Hf4GeC2 (#63) was studied in ML-r2SCAN, where its highest plasma frequency equals 4.33 eV.

Within ML-r2SCAN, MgAu5In2 (I4/mmm) is found to have a highest plasma frequency of 7.68 eV.

Within ML-r2SCAN, Pd2Pt2Sr (#12) is found to have a highest plasma frequency of 3.88 eV.

Within ML-r2SCAN, Pt5GaTmY3 (#174) is found to have a highest plasma frequency of 3.95 eV.

IrRu3Hf4 (#139) was studied in ML-r2SCAN, where its highest plasma frequency equals 4.48 eV.

Within ML-r2SCAN, NiAl2MnZr2 (#64) is found to have a highest plasma frequency of 2.48 eV.

Within ML-r2SCAN, SnIrMg4 (#2) is found to have a highest plasma frequency of 3.48 eV.

Within ML-r2SCAN, Ga5Co4Zn (#123) is found to have a highest plasma frequency of 4.43 eV.

Within ML-r2SCAN, Co2MgSe4 (#12) is found to have a highest plasma frequency of 0.94 eV.

NiCo3Hf4 (#166) was studied in ML-r2SCAN, where its highest plasma frequency equals 3.90 eV.

Sr2NbSnSb4Rh4 (P-62m) was studied in ML-r2SCAN, where its highest plasma frequency equals 3.22 eV.

Within ML-r2SCAN, Sn9Al4Sr7 (#42) is found to have a highest plasma frequency of 2.40 eV.